Estimates, from a fitted model

Each compound, then its ML-estimated bandgap [eV]
InCuSe1.1S0.9 1.18
NNb2NdO5 2.47
C2H2O6Sr 6.68
Cr0.8Co0.2GeS3 1.28
CsZr0.26W1.74S6 1.65
O12Si3Y4 7.05
CsCe0.3Dy0.7S2 2.59
Rb2TaCl5.88Br0.12 (space group Fm-3m, cubic) 1.45
K2Ni0.97Zn0.03Mo2O8 2.76
O9SrTi4 (space group P321, trigonal) 3.27
SrSm2Se3.88S0.12 (space group I-43d, cubic) 2.21
Cs3I6In 2.63
Lu2P4S16Sr3 3.17
Ga1.25Fe0.75O3 2.47
Bi1.69Cl9Cs3Sb0.31 2.99
C4.5Ti0.5H3O4 3.15
AgBiCl6K2 2.70
TiCl0.6Br0.4N (space group Pmmn, orthorhombic) 1.46
CrN4Tb 1.25
RbErMgTe3 2.12
Cs2Fe2O(AsO4)2 2.52
CaAl2O0.6S3.4 4.65
MgY1.92Er0.08Se4 2.57
Ba1.7Sr0.3FeCoO5.89 0.88